Estimates for ideal, clean interfaces

Compound & Functional & Remark & Work of separation [J/m²] \\
\hline
BaSrTi2O6(100) [I4mm] [perovskite (110)] covered by Bi(01-12) [R-3m] & ML-predicted r2SCAN+rVV10 & this method failed a lab check: work of separation & 0.52 \\
YN(100) [Fm-3m] covered by RuS2(100) [Pa-3] & ML-predicted r2SCAN+rVV10 & - & 0.89 \\
Cmcm YGe3(010) on P42/mnm CoGa3(100) & ML-predicted r2SCAN+rVV10 & - & 2.34 \\
Rb2PbCl6(111) [Fm-3m] covered by BaTiF6(11-20) [R-3m] & ML-predicted r2SCAN+rVV10 & - & 0.27 \\
Ni(100) [Fm-3m] covered by YSi2(001) [I41/amd] & ML-predicted r2SCAN+rVV10 & - & 4.09 \\
HoMg(110) [Pm-3m] covered by Pd(110) [Fm-3m] & ML-predicted r2SCAN+rVV10 & - & 4.49 \\
SrPd5(10-10) [P6/mmm] covered by NiMnSb(111) [F-43m] & ML-predicted r2SCAN+rVV10 & - & 3.92 \\
TmMg(110) [Pm-3m] covered by TaIr3(100) [Pm-3m] & ML-predicted r2SCAN+rVV10 & - & 4.54 \\
Imm2 Cu2SnTe3(010) on Cmcm ZrSi2(010) & ML-predicted r2SCAN+rVV10 & - & 1.71 \\
Ba3W2O9(11-20) [R-3c] covered by Ta2Se(001) [P4/nmm] & ML-predicted r2SCAN+rVV10 & this method failed a lab check: work of separation & 0.34 \\
CaHBr(001) [P4/nmm] covered by NbN(10-10) [P-6m2] & ML-predicted r2SCAN+rVV10 & this method failed a lab check: work of separation & 0.24 \\
PbF4(001) [I4/mmm] covered by CoSi(110) [P213] & ML-predicted r2SCAN+rVV10 & this method failed a lab check: work of separation & 2.45 \\
Fm-3m Co2MnGa(100) on P42/mnm MgF2(100) & ML-predicted r2SCAN+rVV10 & this method failed a lab check: work of separation & 0.62 \\
Al2O3(11-23) [R-3c] covered by ZrSiSe(001) [P4/nmm] & ML-predicted r2SCAN+rVV10 & this method failed a lab check: work of separation & 0.59 \\
CsPbF3(110) [Pm-3m] covered by Sr2NBr(10-14) [R-3m] & ML-predicted r2SCAN+rVV10 & - & 0.71 \\
Pm-3m HoRh(110) on I4/mcm W5Si3(110) & ML-predicted r2SCAN+rVV10 & - & 3.63 \\
ThO2(111) [Fm-3m] covered by CaO2(001) [I4/mmm] & ML-predicted r2SCAN+rVV10 & - & 0.77 \\
Rh2P(110) [Fm-3m] covered by CoSi2(110) [Fm-3m] & ML-predicted r2SCAN+rVV10 & - & 3.78 \\
Fm-3m Pt(111) on Pnma GeS(100) & ML-predicted r2SCAN+rVV10 & this method failed a lab check: work of separation & 1.75 \\
interface between La(111) and B-type pentoxide-type Nb2O5(110) & ML-predicted r2SCAN+rVV10 & this method failed a lab check: a work of adhesion's change between two substrates & 2.88 \\
Cr3Si(100) [Pm-3n] covered by ZrNi3(10-10) [P63/mmc] & ML-predicted r2SCAN+rVV10 & - & 4.52 \\
InAs(110) [F-43m] covered by Rh2S3(010) [Pbcn] & ML-predicted r2SCAN+rVV10 & - & 1.24 \\
V3Sn(100) [Pm-3n] covered by Tl(0001) [P63/mmc] & ML-predicted r2SCAN+rVV10 & - & 1.6 \\
Fdd2 Y3Ge5(001) on Pm-3m Pd3Sn(100) & ML-predicted r2SCAN+rVV10 & - & 3.99 \\
SrHfO3(010) [Pnma] covered by HoS(100) [Fm-3m] & ML-predicted r2SCAN+rVV10 & this method failed a lab check: work of separation & 1.31 \\
Fm-3m Cu(111) on Pnma PdSi(101) & ML-predicted r2SCAN+rVV10 & - & 2.81 \\
C2/c Nb2O5(100) on R-3m RbLuS2(10-14) & ML-predicted r2SCAN+rVV10 & - & 0.73 \\
Pm-3m RuAl(110) on Fd-3m ZnRh2O4(110) & ML-predicted r2SCAN+rVV10 & this method failed a lab check: work of separation & 3.21 \\
B6O(01-12) [R-3m] covered by In(110) [I4/mmm] & ML-predicted r2SCAN+rVV10 & this method failed a lab check: work of separation & 2.1 \\
Fdd2 Y3Ge5(001) on P63/mmc Zn(0001) & ML-predicted r2SCAN+rVV10 & - & 1.31 \\
R-3c GaF3(01-12) on P42/mnm MgSb2O6(101) & ML-predicted r2SCAN+rVV10 & - & 1.16 \\
NiTe2(0001) [P-3m1] covered by V3Sb(100) [Pm-3n] & ML-predicted r2SCAN+rVV10 & - & 2.22 \\